| Crystal | Space group | System | Theory | Heat-capacity-weighted relative anharmonic linewidth (% of phonon frequency) |
|---|---|---|---|---|
| TiFeYCaO6 | Pc | evaluated at temperature T = 300 K | ML-r²SCAN+U | 2.98 |
| SrH2P4O12 | P21/c | at 300 K | ML-DFT (r2SCAN) | 3.00 |
| rubidium magnesium fluoride | Pm-3m | evaluated at temperature T = 300 K | ML-DFT (r2SCAN) | 2.29 |
| V10Mg2Ca3As4P6O45 | Pnma | evaluated at temperature T = 300 K | ML-r²SCAN+U | 2.54 |
| Th2Li2NaKTe6 | Pmc2_1 | evaluated at temperature T = 300 K | ML-r²SCAN+rVV10 | 3.30 |
| Al2Sr3Te2O12 | P1 | evaluated at temperature T = 300 K | ML-DFT (r2SCAN) | 2.57 |
| Co3AlO6 | C2/m | evaluated at temperature T = 300 K | ML-r²SCAN+U | 0.47 |
| Be3Ga2SeTe5 | R3 | at 300 K | ML-DFT (r2SCAN) | 0.57 |
| CrRaF4 | I4_1cd | evaluated at temperature T = 300 K | ML-r²SCAN+U | 6.74 |
| Cu2(BO4)(OH) | P21/c | at 300 K | ML-DFT (r2SCAN) | 3.15 |
| Be2Tb2GeO7 | P-42_1m | evaluated at temperature T = 300 K | ML-DFT (r2SCAN) | 1.90 |
| Mg6Ge2Si | Immm | evaluated at temperature T = 300 K | ML-DFT (r2SCAN) | 1.13 |
| TaHfLaO6 | Pna2_1 | evaluated at temperature T = 300 K | ML-DFT (r2SCAN) | 2.08 |
| CaNaF3 | R3m | at 300 K | ML-DFT (r2SCAN) | 5.04 |
| ScLu2Y2AcBa6O15 | P2_1/c | evaluated at temperature T = 300 K | ML-DFT (r2SCAN) | 4.64 |
| MnGeF3 | R-3 | evaluated at temperature T = 300 K | ML-r²SCAN+U | 7.12 |